Learned estimates of DFT results for known or invented materials (not first-principles results):

Ag₃PSe₄ (010)/NdNbO₄ (221̄) interface by ML-r²SCAN+rVV10 with HSE06 band edges (remark: 4f levels left out) -> valence band offset ΔEv (positive if lower in NdNbO₄) 2.28 eV
P63/m AcBr3(11-20) on P-43m Cu3VSe4(110) by ML-r²SCAN+rVV10 with HSE06 band edges -> valence band offset ΔEv (positive if lower in Cu₃VSe₄) -2.61 eV
Th₃N₄ (0001)/AlP (110) interface by ML-r²SCAN+rVV10 with HSE06 band edges -> valence band offset ΔEv (positive if lower in AlP) -0.02 eV
Si (111)/MoO₃ (100) interface by ML-r²SCAN+rVV10 with HSE06 band edges -> valence band offset ΔEv (positive if lower in MoO₃) 2.38 eV
C2/m MgV2O6(001) on Fd-3m MgAl2O4(111) by ML-r²SCAN+rVV10 with HSE06 band edges -> valence band offset ΔEv (positive if lower in MgAl₂O₄) -0.77 eV
Ia-3 Dy2O3(110) on Pbam PbZrO3(001) by ML-r²SCAN+rVV10 with HSE06 band edges (remark: 4f levels left out) -> valence band offset ΔEv (positive if lower in PbZrO₃) -0.88 eV
Ba₂OTe (001)/La₄Ti₃O₁₂ (011̄2) interface by ML-r²SCAN+rVV10 with HSE06 band edges -> valence band offset ΔEv (positive if lower in La₄Ti₃O₁₂) 1.87 eV
hexagonal Si₃N₄ (101̄0)/Bi₂O₂Te (112) interface by ML-r²SCAN+rVV10 with HSE06 band edges -> valence band offset ΔEv (positive if lower in Bi₂O₂Te) -1.39 eV
P3121 AlAsO4(01-12) on I-42d CuGaSe2(110) by ML-r²SCAN+rVV10 with HSE06 band edges -> valence band offset ΔEv (positive if lower in CuGaSe₂) -3.69 eV
trigonal SiO₂ (101̄1)/cubic PbTiO₃ (100) interface by ML-r²SCAN+rVV10 with HSE06 band edges -> valence band offset ΔEv (positive if lower in PbTiO₃) -1.92 eV
N (010) (Cmce)/Bi₂Se₃ (0001) interface by ML-r²SCAN+rVV10 with HSE06 band edges -> valence band offset ΔEv (positive if lower in Bi₂Se₃) -2.20 eV
SrMg₂N₂ (0001)/PbTe (110) interface by ML-r²SCAN+rVV10 with HSE06 band edges -> valence band offset ΔEv (positive if lower in PbTe) -0.11 eV
Cmcm InPO4(010) on I4/mmm Ba2ZnN2(110) by ML-r²SCAN+rVV10 with HSE06 band edges -> valence band offset ΔEv (positive if lower in Ba₂ZnN₂) -3.42 eV
HgCdO₂ (100)/trigonal La₂O₃ (011̄1) interface, coincidence cell 2 by ML-r²SCAN+rVV10 with HSE06 band edges -> valence band offset ΔEv (positive if lower in La₂O₃) -0.04 eV
CaTe (100)/monoclinic Ga₂O₃ (100) interface by ML-r²SCAN+rVV10 with HSE06 band edges -> valence band offset ΔEv (positive if lower in Ga₂O₃) 3.44 eV
AlInN₂ (100) [wurtzite (11-20)]/SnSe (100) (Pnma) interface by ML-r²SCAN+rVV10 with HSE06 band edges -> valence band offset ΔEv (positive if lower in SnSe) -1.35 eV